# Neural-network predictions (not calculations)

formula  symmetry  case  method  remark  result
amorphous In46Sn30Ge24 oxide  -  -  ML-r2SCAN+rVV10  a learned potential made the glass  average cation coordination number 5.48
(121) Sr3AsN surface  Pnma, orthorhombic  -  ML-r2SCAN  -  predicted surface gap 0.59 eV
ordered MnSn0.5Ge0.5  P-1, triclinic  -  ML-r2SCAN  -  E(lowest non-FM order) − E(FM) -6 meV per magnetic atom
Na4Fe6SnO13  C2, monoclinic  Cl interstitial (Cl_i)  ML-r2SCAN, against HSE06's band edges  -  depth of the defect's deepest level from the nearer band edge 1.53 eV
Sn8Bi2S  C2/m, monoclinic  -  ML-r2SCAN  -  N(E_F) 0.402 per eV per atom
melt-quenched amorphous Al24.4In15.6O60  -  -  ML-r2SCAN with HSE06's shift  a learned potential made the glass; this method failed a lab check  RI at 633 nm 1.839
W2Os5GaB2  P4/mbm  -  ML-r2SCAN  -  ε″ (interband, 1.25 eV) 21.4
Sc5Co6  Cmmm, orthorhombic  -  ML-r2SCAN  -  density of states at the Fermi level 0.440 per eV per atom
PtGe3P2  P1, triclinic  -  ML-r2SCAN  -  elastic stiffness C11 209 GPa
ZnPuF6  Fm-3m, cubic  -  ML-r2SCAN  -  m_e* (DOS) 21.2 m_0
UMnAs2  I4mm, tetragonal  -  ML-r2SCAN  -  C_abs/V of a small sphere in water (700–1350 nm) 5.73 μm²/μm³
PdPt10Bi  Pmmm  -  ML-r2SCAN  -  unscreened free-carrier plasma energy ħω_p 4.54 eV
GdYCF2  P3m1  -  ML-r2SCAN  -  mean-field estimate of the ordering temperature 17.5 K
Y8MgCo2  C2/m, monoclinic  -  ML-r2SCAN  -  magnon bandwidth 170 meV
CuZnCoSe4  Imma, orthorhombic  -  ML-r2SCAN  -  resistivity scaling figure of merit ρλ for the best axis 22.7 ×10⁻¹⁶ Ω m²
Ge16H8Cl3Cu2N4S4Te4  P-1, triclinic  -  ML-r2SCAN+rVV10  -  bulk-to-shear modulus ratio 1.83
YScNi6Ag2Sn5Pt3  P3m1, trigonal  -  ML-r2SCAN  -  mean imaginary part of the interband dielectric function from 800 to 2500 nm 32.0
La2TiO5  C2/m, monoclinic  calculated at 300 K  ML-r2SCAN+U  -  phonon thermal conductivity parallel to c 2.35 W/mK
Cr(110) bonded to YF3(001) (β-YF3 structure)  -  -  ML-r2SCAN+rVV10  this method failed a lab check  contact angle 133 °
PrBr3 (praseodymium bromide)  P63/m, hexagonal  -  ML-r2SCAN+rVV10  -  splitting of the top two valence bands 0.004 eV
Sb5Ni3F12  P-62m, hexagonal  -  ML-r2SCAN  -  θ_CW -6 K
InSiF6  P-1, triclinic  -  ML-r2SCAN+U shifted to the HSE06 gap  -  birefringence in the long-wavelength limit 0.0200
Cr2USe6  C2/m, monoclinic  -  ML-r2SCAN+rVV10  -  ε″ (interband, 0.5 eV) 12.4
YNi2Ge  Pnma, orthorhombic  -  ML-r2SCAN  -  absolute DOS spin polarization at E_F 4.5 %